Neural-network predictions for materials that may not exist

Gd2 I9 K1 Rb2 (P-3m1) by ML-HSE06 -> predicted energy gap 3.6 eV
half-Heusler TbPtSb, tin substituting for antimony (SnSb) by ML-HSE06 (remark: further charges may be stable; 4f levels left out) -> acceptor level (-/0) above Ev 0.0 eV
Al2Sn (I4/mmm), (301) surface by ML-r²SCAN+rVV10 -> specific surface energy 0.7 J/m²
Nb (Im-3m), dilute Ag solute by ML-r2SCAN -> dissolution energy from the elemental solute 0.7 eV
amorphous Ga34Sn28Zn20In18 oxide by ML-r²SCAN+rVV10 (remark: a learned potential made the glass) -> formation energy per atom -1.8 eV/atom
Pd1 Pt1 Si2 (Pmc2_1) by ML-r2SCAN -> incompressibility 180 GPa
Si(110) with a Hf5Si3 overlayer, with interfacial B by ML-r²SCAN with HSE06 band edges (remark: this method failed a lab check) -> n-SBH 0.4 eV
K2HgGe7N8 (P21/c) by ML-r2SCAN -> shear modulus 49 GPa
Ta2O5(111) [C2/c]/TiGe2(111) [Fddd] interface by ML-r²SCAN+rVV10 (remark: this method failed a lab check) -> ideal work of separation 0.9 J/m²
Ni3 Re5(100) surface (P4/nmm) by ML-r2SCAN -> specific surface energy 3.0 J/m²
Au2 Cu3 Dy4 P1 Se8 (P2_13) by ML-GW (G₀W₀@HSE06) (remark: 4f levels left out) -> predicted energy gap 2.1 eV
Al1 Bi1 Ga1 Ni1 Ti4 (P-6m2) by ML-r2SCAN -> predicted energy gap 0.0 eV